{"compound": "BiGaO4Sr", "space_group": "P2_1/c", "system": "Zr_Ga", "method": "ML-r²SCAN, against HSE06's band edges", "deepest defect energy level (above the VBM or below the CBM, whichever is closer) [eV]": 1.05}
{"compound": "PdPtCuAl", "space_group": "F-43m", "method": "ML-DFT-r2SCAN", "electronic DOS at the Fermi energy [per eV per atom]": 0.394}
{"compound": "Au7Ba2Zn", "space_group": "P-4m2", "method": "ML-DFT-r2SCAN", "opaque-surface solar absorptance α_sol [%]": 40.2}
{"compound": "Nb2NiOsSn2", "space_group": "I-42d", "method": "ML-r²SCAN shifted to the HSE06 gap", "refractive index for 589 nm light polarised normal to the c axis": 5.69}
{"compound": "AuLi3S3", "space_group": "Pnnm", "method": "ML-DFT-r2SCAN", "vibrational contribution to the free energy at 200 K [meV/atom]": 27.4}
{"compound": "Ca2Cd3H16Mg2Zn", "space_group": "P-1", "method": "ML-r²SCAN + SOC", "spin-splitting energy ΔE (CB) [meV]": 0.0}
{"compound": "Na2B10H10", "space_group": "P6422", "method": "ML-DFT-r2SCAN", "magnitude of the hydrostatic piezoelectric strain constant [pC/N]": 0.00}
{"compound": "CoF6Pd", "space_group": "R-3", "method": "ML-r²SCAN+U", "Poisson coefficient": 0.208}
{"compound": "BaZnAg2Se2F2", "space_group": "P4mm", "method": "ML-DFT-r2SCAN", "θ_D (from mean phonon frequency) [K]": 265}
{"compound": "As3Pt16V2", "space_group": "Fmmm", "method": "ML-DFT-r2SCAN", "vibrational contribution to the free energy at 100 K [meV/atom]": 17.2}
{"compound": "CCu3Mg", "space_group": "Pm-3m", "method": "ML-DFT-r2SCAN", "vibrational contribution to the free energy at 50 K [meV/atom]": 44.6}
{"compound": "AlCa2CrO5", "space_group": "Ima2", "method": "ML-DFT-r2SCAN", "(k_t²)_max [%]": 0.95}
{"compound": "HgSeTbTe", "space_group": "P2_1/c", "method": "ML-r²SCAN+rVV10 and r²SCAN", "polaron mass for electrons [mₑ]": 0.52}
{"compound": "Ba3Ru2O7", "space_group": "Cmmm", "method": "ML-r²SCAN+rVV10", "mean atomic volume [Å3/atom]": 14.5}
{"compound": "Br6Pb2SbTi", "space_group": "Pmm2", "method": "ML-r²SCAN+U", "Young's modulus E [GPa]": 19.7}
{"compound": "Ca3Co14Ga15Ge3Pt12", "space_group": "P4/mmm", "method": "ML-DFT-r2SCAN", "vibrational contribution to the free energy at 200 K [meV/atom]": 6.1}
{"compound": "Na2PtH4", "space_group": "I4/mmm", "method": "ML-r²SCAN shifted to the HSE06 gap + SOC", "real refractive index (589 nm)": 1.95}
{"compound": "MgBeSn2As4", "space_group": "I-4", "system": "interstitial F", "method": "ML-r²SCAN+rVV10, against HSE06's band edges", "deepest defect energy level (above the VBM or below the CBM, whichever is closer) [eV]": 0.326}
{"compound": "NiPdSi2Sr", "space_group": "I-4m2", "method": "ML-DFT-r2SCAN", "Young's modulus E [GPa]": 126}
{"compound": "ZnAl2Se4", "space_group": "Fd-3m", "system": "(311) surface", "method": "ML-DFT-r2SCAN", "predicted E_gap at the surface [eV]": 1.05}
{"compound": "Ge10H10O2Re4", "space_group": "C2/c", "method": "ML-r²SCAN+rVV10", "mean atomic volume [Å3/atom]": 13.1}
{"compound": "a-Fe0.46Si0.35B0.19", "method": "ML-DFT-r2SCAN", "remark": "a learned potential made the glass", "⟨CN⟩": 10.7}
{"compound": "Cd2CaF6", "space_group": "Immm", "method": "ML-DFT-r2SCAN", "polaron mass for electrons [mₑ]": 1.05}
{"compound": "Ca2Co3N4Ni", "space_group": "Iba2", "method": "ML-DFT-r2SCAN", "magnitude of the spin polarization at the Fermi level [%]": 0.0}